Estimates, from a fitted model

# ML-estimated hardness H [GPa]; ML-estimated coefficient of linear thermal expansion [10⁻⁶/K]; ML-estimated Debye temperature [kelvins]
NdAl0.93Ge0.588Si0.392 = 4.10, 13, 400
Zr3Te = 4.73, 10, 230
Sr2Si5O12 = 8.0, 9, 530
YN6 = 2.41, 21, 370
Ce3Si1.88Al0.12 = 4.29, 13, 230
Fe3Mn5 = 5.9, 14, 440
Tb3Co2.36Al1.64 = 5.2, 12, 270
Li3PrBi2O6 = 4.05, 16, 300
Ta0.52V0.48O = 11.4, 7.7, 450
CsSm2KSe4 = 1.61, 17, 210
H2O5SbY (P-1, no. 2) = 5.2, 11, 460
Ca0.02K0.98MgZn0.01Mn0.02S1.98 = 1.42, 20, 280
Co2Sn4O = 5.0, 14, 280